Neural-network predictions for known or invented materials (not calculations):

1. non-crystalline Ta-Si-Y-O (cation ratio Ta:Si:Y = 45:39:16): an ML model of a learned potential mass density (ρ) 5.0 g/cm3